A fitted model's guesses for possibly hypothetical materials (not simulated directly).

Sr2Ge2Mn4P5 [I4/mmm] | ML-r2SCAN | single-crystal elastic constant C13 29 GPa
Hf5Pb3 [P63/mcm, #193] | ML-r2SCAN | single-crystal elastic constant C13 61 GPa